# A fitted model's guesses for real and hypothetical materials

ML-DFT (r2SCAN) run on Ga₃Pt₂ (space group P-3m1) finished: estimated band-gap energy (incl. SOC) = 0.00 eV
ML-DFT (r2SCAN) run on Zr3AuGa3Si2 (space group P-62m) finished: D(EF) = 0.496 per eV per atom
ML-DFT (r2SCAN) run on Mg6BeZnSe8 (space group Pnma) finished: DOS-weighted average phonon frequency ωav = 197 cm-1
ML-DFT (r2SCAN) run on Ru₃Si₇ (space group Pmmm) finished: energy gain of the FM state over the most stable alternative spin configuration = -2 meV per magnetic atom
ML-r2SCAN+rVV10 run on C24H28P11Se2 (space group C2) finished: spacing of the two lowest CBs = 0.12 eV
ML-r2SCAN+rVV10 run on C6H6AuClO4 (space group Cmcm) finished: largest phonon band gap = 1515 cm-1
ML-r2SCAN+U+rVV10 shifted to the HSE06 gap run on MoCoK₄Br₈Cl₂ (space group P2₁) finished: double refraction for 589 nm light = 0.038
ML-r2SCAN+U run on Mo₈VZr₇O₃₂ (space group C2) finished: energy gain of the FM state over the most stable alternative spin configuration = 1 meV per magnetic atom
ML-DFT (r2SCAN) run on RbTeF₅ (space group Pnma) finished: absolute infrared intensity of the most intense band = 383 km/mol
ML-r2SCAN + spin-orbit coupling run on Ga₅AgBa₇Se₁₅ (space group P31c) finished: coefficient α of the linear-in-k spin splitting in the conduction band = 0.0707 eV Å
ML-DFT (r2SCAN) run on (103)-oriented In₂BiAgS₄ surface (space group I-42m), from the bulk band edges finished: electron affinity = 4.36 eV
ML-DFT (r2SCAN) run on Rh₄SrK₇F₃₂ (space group C2/m) finished: estimated direct gap Eg^dir = 0.35 eV
ML-DFT (r2SCAN) run on cerous oxide (space group P2₁/m) finished: interband ε2 at 1.25 eV = 2.34
ML-DFT (r2SCAN) run on V₂SrGe₂O₈ (space group P-3) finished: E_ZPE = 71.1 meV per atom
ML-r2SCAN+U run on Mg4BaO5 (space group Ama2) finished: crystal density = 4.07 g cm⁻³
ML-DFT (r2SCAN) run on BaZr2F8 (space group I422) finished: E_coh with spin-orbit coupling = 5.78 eV/atom
ML-r2SCAN+rVV10 run on LiY₈Te₄Se₃ (space group R-3m) finished: product of resistivity and electron mean free path along the most favourable axis = 25.2 ×10⁻¹⁶ Ω m²
ML-r2SCAN+rVV10 run on Ga₂Cu₂Te₃O (space group C2) finished: largest phonon band gap = 152 cm-1
ML-DFT (r2SCAN) run on CoIr₃ (space group Pmm2) finished: lowest free-carrier plasma energy = 4.95 eV
ML-DFT (r2SCAN) run on Ti4Ni9W3 (space group P4/m) finished: single-crystal elastic constant C11 = 324 GPa
ML-DFT (r2SCAN) run on Zn₃AlAg₄Sr₂ (space group P-4m2) finished: ρλ product along the least favorable axis = 22.3 ×10⁻¹⁶ Ω m²
ML-r2SCAN with HSE06 band edges run on interface between NiAl and 3C-SiC(110) (remark: this method failed a lab check) finished: hole Schottky barrier = 1.54 eV
ML-hybrid DFT (HSE06) run on C₈H₁₂Cl₂As₆O₄ (space group C2/c) finished: estimated band-gap energy (incl. SOC) = 3.66 eV
ML-r2SCAN+U run on Cr₂Mn₉Si₃As₆O₄₃ (space group P4/ncc) finished: lattice vibrational free energy at 1000 K = -146 meV per atom